Predictions of a model fitted to DFT for real and hypothetical materials (not first-principles results):

Formula & Space group & Case & Theory & Remark & Result \\
\hline
AlAs0.5625P0.4375/Al0.6875Ga0.3125As on Ge(110) & - & - & ML-HSE06 with spin–orbit coupling & this method failed a lab check & ΔE$_c$ (Al$_{0.6875}$Ga$_{0.3125}$As relative to AlAs$_{0.5625}$P$_{0.4375}$) 0.29 eV \\
beryllium selenide & F$\bar{4}$3m & (331) slab & ML-RPBE & - & ΔE_O (RPBE) 1.12 eV \\
SrZn7O8 & P3m1 & - & ML-DFT (r2SCAN) & - & electron effective mass 0.236 m₀ \\
Gd$_6$CaLa$_2$O$_9$ & P$\bar{3}$1m & - & ML-r²SCAN+rVV10 & - & ΔE$_f$ -3.07 eV/atom \\
amorphous SiO$_2$/HfO$_2$ with a mixed-oxide dipole layer (75% Zr, 25% Hg) & - & - & ML-DFT (r2SCAN) & a learned potential made the glass; this method failed a lab check; the HfO2 is largely crystalline & ΔVt -0.457 V \\
La$_2$Pt$_6$Ga$_3$ & R$\bar{3}$c & - & ML-DFT (r2SCAN) & - & ω$_p$ 2.65 eV \\
In$_{0.25}$Al$_{0.4375}$Ga$_{0.3125}$N/InGaN (In fraction 0.375) heterojunction, pseudomorphic on AlN(0001) & - & - & ML-HSE06 with spin–orbit coupling & this method failed a lab check & ΔE$_c$ (In$_{0.375}$Ga$_{0.625}$N relative to In$_{0.25}$Al$_{0.4375}$Ga$_{0.3125}$N) -0.71 eV \\
amorphous Co$_{0.2}$Si$_{0.7}$C$_{0.1}$ (2.304 g/cc) & - & - & ML-r²SCAN+rVV10 & a learned potential made the glass & energy of formation 0.14 eV/atom \\
Zr$_2$BeB$_3$ & P6/mmm & (10$\bar{1}$1) slab & ML-DFT (r2SCAN) & - & work function 3.72 eV \\
CaPb$_2$S$_3$ & Pnma & (010) slab & ML-r²SCAN+rVV10 & - & surface energy γ 0.41 J/m^2 \\
Mg$_3$ScN$_3$ & P3$_1$ & - & ML-DFT (r2SCAN) & - & electronic part of the relative permittivity at the r²SCAN level 5.82 \\
BeAl2Se4 & R3m & (11-20) surface & ML-r²SCAN+rVV10 & - & ionisation energy 5.81 eV \\